Properties predicted by machine learning (not first-principles results)

Calculations on tantalum sodium oxynitride glass (Ta0.78Na0.22O1.325N0.49) with ML-r2SCAN+rVV10 (remark: a learned potential made the glass) yield a per-atom formation energy of -2.46 eV/atom.
With ML-r2SCAN+rVV10, we obtain for strontium hafnium oxynitride glass (Sr0.73Hf0.27O1.159N0.074) (remark: a learned potential made the glass) a per-atom formation energy of -3.18 eV/atom.
With ML-r2SCAN+rVV10, we obtain for In–Ge–Se glass (7 at.% In, 20 at.% Ge and 73 at.% Se) (remark: a learned potential made the glass) a per-atom formation energy of -0.19 eV/atom.
With ML-r2SCAN+rVV10, we obtain for yttrium phosphorus oxynitride glass (Y0.82P0.18O0.84N0.56) (remark: a learned potential made the glass) a per-atom formation energy of -2.83 eV/atom.
With ML-r2SCAN+rVV10, we obtain for amorphous Nb54Sr30Cu9Al7 oxide (remark: a learned potential made the glass) a per-atom formation energy of -2.97 eV/atom.
With ML-r2SCAN, we obtain for glassy Fe–B–P (76 at.% Fe, 16 at.% B and 8 at.% P) (remark: a learned potential made the glass) a per-atom formation energy of -0.03 eV/atom.
With ML-r2SCAN, we obtain for glassy Fe–Zr–Ni–Si (81 at.% Fe, 9 at.% Zr, 6 at.% Ni and 4 at.% Si) (remark: a learned potential made the glass) a per-atom formation energy of 0.04 eV/atom.
With ML-r2SCAN+rVV10, we obtain for Bi0.62La0.22W0.16Ox glass (remark: a learned potential made the glass) a per-atom formation energy of -2.04 eV/atom.
With ML-r2SCAN+rVV10, we obtain for Ge–Sb–Te glass (28 at.% Ge, 19 at.% Sb and 53 at.% Te) (remark: a learned potential made the glass) a per-atom formation energy of 0.05 eV/atom.
Calculations on LaScOx glass (La:Sc = 52:48) with ML-r2SCAN+rVV10 (remark: a learned potential made the glass) yield a per-atom formation energy of -3.75 eV/atom.
Calculations on amorphous Sc75H25 oxide with ML-r2SCAN+rVV10 (remark: a learned potential made the glass) yield a per-atom formation energy of -3.41 eV/atom.
Calculations on lanthanum calcium oxynitride glass (La0.7Ca0.3O0.54N0.54) with ML-r2SCAN+rVV10 (remark: a learned potential made the glass) yield a per-atom formation energy of -2.26 eV/atom.
Calculations on amorphous Y80Zn20 oxynitride with 60% N with ML-r2SCAN+rVV10 (remark: a learned potential made the glass) yield a per-atom formation energy of -2.21 eV/atom.
Calculations on amorphous C68Y15Ti12Al5 oxide with ML-r2SCAN+rVV10 (remark: a learned potential made the glass) yield a per-atom formation energy of -2.63 eV/atom.
Calculations on aluminum lanthanum hafnium tungsten oxynitride glass (Al0.4La0.32Hf0.17W0.11O1.23N0.347) with ML-r2SCAN+rVV10 (remark: a learned potential made the glass) yield a per-atom formation energy of -2.94 eV/atom.
With ML-r2SCAN+rVV10, we obtain for Si0.51Al0.2Mg0.18Ga0.11Ox glass (remark: a learned potential made the glass) a per-atom formation energy of -2.90 eV/atom.
With ML-r2SCAN+rVV10, we obtain for aluminum silicon oxynitride glass (Al0.56Si0.44O1.167N0.369) (remark: a learned potential made the glass) a per-atom formation energy of -2.58 eV/atom.
With ML-r2SCAN+rVV10, we obtain for silicon boron oxynitride glass (Si0.95B0.05O0.79N0.79) (remark: a learned potential made the glass) a per-atom formation energy of -1.88 eV/atom.
Calculations on Si0.54Ba0.33Zn0.13Ox glass with ML-r2SCAN+rVV10 (remark: a learned potential made the glass) yield a per-atom formation energy of -2.99 eV/atom.
With ML-r2SCAN, we obtain for glassy Co–Fe–P (64 at.% Co, 24 at.% Fe and 12 at.% P) (remark: a learned potential made the glass) a per-atom formation energy of -0.04 eV/atom.
With ML-r2SCAN+rVV10, we obtain for Ga–Zn–Te glass (26 at.% Ga, 5 at.% Zn and 69 at.% Te) (remark: a learned potential made the glass) a per-atom formation energy of -0.19 eV/atom.
Calculations on amorphous La31Ti28Si22Te19 oxide with ML-r2SCAN+rVV10 (remark: a learned potential made the glass) yield a per-atom formation energy of -2.98 eV/atom.
Calculations on amorphous Sc51B29Si20 oxynitride with 32% N with ML-r2SCAN+rVV10 (remark: a learned potential made the glass) yield a per-atom formation energy of -2.65 eV/atom.
Calculations on silicon boron lanthanum oxynitride glass (Si0.47B0.31La0.22O1.177N0.372) with ML-r2SCAN+rVV10 (remark: a learned potential made the glass) yield a per-atom formation energy of -2.57 eV/atom.
Calculations on glassy Co–Bi–Hf (59 at.% Co, 21 at.% Bi and 20 at.% Hf) with ML-r2SCAN (remark: a learned potential made the glass) yield a per-atom formation energy of 0.06 eV/atom.
With ML-r2SCAN+rVV10, we obtain for silicon boron magnesium oxynitride glass (Si0.65B0.22Mg0.13O0.292N0.978) (remark: a learned potential made the glass) a per-atom formation energy of -1.43 eV/atom.
With ML-r2SCAN+rVV10, we obtain for W0.41Nb0.34Ta0.21Pb0.04Ox glass (remark: a learned potential made the glass) a per-atom formation energy of -2.54 eV/atom.
Calculations on amorphous Si54Mg21Ti15Lu10 oxynitride with 20% N with ML-r2SCAN+rVV10 (remark: a learned potential made the glass) yield a per-atom formation energy of -2.71 eV/atom.
Calculations on tantalum barium oxynitride glass (Ta0.84Ba0.16O1.427N0.555) with ML-r2SCAN+rVV10 (remark: a learned potential made the glass) yield a per-atom formation energy of -2.60 eV/atom.
Calculations on Ti–W–Si glass (33 at.% Ti, 7 at.% W and 60 at.% Si) with ML-r2SCAN (remark: a learned potential made the glass) yield a per-atom formation energy of -0.27 eV/atom.
Calculations on amorphous Si92Hf8 oxynitride with 16% N with ML-r2SCAN+rVV10 (remark: a learned potential made the glass) yield a per-atom formation energy of -2.65 eV/atom.
Calculations on amorphous Zn74Ga17Sn5Ni4 oxide with ML-r2SCAN+rVV10 (remark: a learned potential made the glass) yield a per-atom formation energy of -1.65 eV/atom.